Estimated by a model fitted to DFT

In2O3, mobile interstitial B [-1], bixbyite
functional: ML-r2SCAN
migration enthalpy: 1.73 eV

β-trisilicon tetranitride, germanium-for-silicon substitution adjacent to vanadium in an interstitial position
functional: ML-predicted HSE06
binding energy (positive if they attract) (Ge_Si(0) + vanadium_i(+2) → Ge_Si–vanadium_i(+2)): 0.05 eV

alpha-quartz SiO2, single Be interstitial in the first coordination shell of an interstitial Li atom
functional: estimated HSE06
energy lowering upon pairing, Be_i(+2) + Li_i(+1) → Be_i–Li_i(+3): -1.65 eV

cubic Y2O3, Ti_Y substitution next to an extra, interstitial sodium atom
functional: ML-estimated HSE06
binding energy at E_F = mid-gap: 0.15 eV

wurtzite GaN, P_N-Y_Ga complex
functional: estimated HSE06
remark: shallow levels aren't counted
transition level above valence band (+5/+4): 0.04 eV

θ-Al2O3 (C2/m), B_Al-Ni_i complex
functional: ML-estimated HSE06
remark: shallow levels aren't counted
ε(+3/+2) − E_V: 0.09 eV

wurtzite AlN (P63mc), complex of a sulfur atom occupying a nitrogen site and a W_Al substitution
functional: estimated HSE06
remark: shallow levels aren't counted
thermodynamic +3/+2 level above the valence band: 1.64 eV

Hf0.5Zr0.5O2 in hafnia's polar orthorhombic form, with Hf and Zr in alternate (001) planes, Sr_Hf-V_Hf pair
functional: ML-HSE06
remark: shallow levels aren't counted
transition level above valence band (-4/-6): 2.5 eV

rhombohedral LaAlO3, P_La-F_i complex
functional: ML-HSE06
binding energy for all-neutral constituents: 2.81 eV

HfO2 (Pca21), Mg_Hf-W_Hf pair
functional: surrogate HSE06
remark: shallow levels aren't counted
E(-3/-5) − E_VBM: 5.45 eV

diamond-cubic Ge (Fd-3m), boron substituting for germanium next to a fluorine atom at an interstitial site
functional: ML-HSE06
binding energy of the complex formed via B_Ge(-1) + F_i(-1) → B_Ge–F_i(-2): -0.2 eV

SnO2 (P42/mnm), interstitially diffusing In in the +1 charge state, rutile
functional: ML-estimated r2SCAN
migration enthalpy: 0.61 eV